All results below come from a machine-learned surrogate that estimates what the named method would give; none is a calculation or measurement. Some random noise has been added.

The table lists the ML-DFT (r2SCAN) segregation energy (negative when the best interface site is more stable than a site inside the semiconductor) for an interface between Pt₂Si and SiGe (110) containing interstitial Ru (remark: an idealized interface) as about -2.7 eV.
The ML-DFT (r2SCAN) value of the segregation energy (negative when the best interface site is more stable than a site inside the semiconductor) for the Al-on-Si substitution located at the Si (001)/Zr₅Pb₃ (relaxed from COD 1522609) boundary (remark: an idealized interface) is about -1.2 eV.
Method: ML-DFT (r2SCAN); property: solute segregation energy (energy with the dopant at its preferred interface site less that with it in the semiconductor); structure: In at a site normally held by Ge where AuGa meets Ge (110) (remark: an idealized interface); value: -0.6 eV.
The segregation energy per atom (most stable interface position minus a position inside the semiconductor) for an extra Zr atom between lattice sites at the buried interface of Tl-covered Ge (110) (remark: an idealized interface), according to ML-DFT (r2SCAN), is -1.9 eV.
We consider interstitial Ti sitting between the In film and the SiGe (001) surface (remark: an idealized interface), for which the ML-DFT (r2SCAN) dopant segregation energy is -1.16 eV.
What does ML-DFT (r2SCAN) give for the dopant segregation energy of the OsO₂ (relaxed from COD 9007542)/SiGe (001) interface with one N atom in an interstitial position (remark: an idealized interface)? -2.1 eV.
The bulk-to-interface transfer energy (dopant energy at the best interface site minus that in the semiconductor) obtained with ML-DFT (r2SCAN) for P at a site normally held by Si at the junction of ZrSi₂ and Si (110) (remark: an idealized interface) is -0.9 eV.
The entry for P at a site normally held by Ge at the boundary between Ge (111) and a film of Ru₂Si (remark: an idealized interface) records the ML-DFT (r2SCAN) best-site segregation energy as -1.36 eV.
The ML-DFT (r2SCAN) result for the segregation energy (energy change on moving the dopant from inside the semiconductor to its most stable interface site) of substitutional Bi at the interface between ZrMo₂ and Si (111) (remark: an idealized interface) is -0.69 eV.
Turning to S on the Si sublattice in the interfacial region of Li/Si (001) (remark: an idealized interface), the ML-DFT (r2SCAN) segregation energy (dopant energy at the best interface site minus that inside the semiconductor) amounts to -4.5 eV.
